Approximate values from a learned model for known or invented materials.

Q: What does ML-r²SCAN give for Np3YRb2O12 (P4/mmm, No. 123)?
A: The energy of formation is -2.94 eV per atom.

Task: estimate the ML-r2SCAN+U result for CoF2 (P-6m2, No. 187).
Answer: energy of formation -2.27 eV per atom

Q: What does ML-HSE06 give for Nb3Ta3K2O16 (R3m, No. 160)?
A: The energy of formation is -2.78 eV per atom.

Task: estimate the ML-r²SCAN result for BiY2CaO6 (Cm, No. 8).
Answer: energy of formation -2.89 eV per atom

Task: estimate the ML-r²SCAN result for Al10Ta9Ge8 (I4mm, No. 107).
Answer: energy of formation -0.32 eV per atom

Task: estimate the ML-r2SCAN+rVV10 result for MgBi8Si3Te4 (P4_2/n, No. 86).
Answer: energy of formation -0.04 eV per atom

Task: estimate the ML-r²SCAN result for WAlScO6 (P2_1/c, No. 14).
Answer: energy of formation -3.03 eV per atom

Q: What does ML-r2SCAN+rVV10 give for Sn6ZrTe8 (R-3, No. 148)?
A: The energy of formation is -0.34 eV per atom.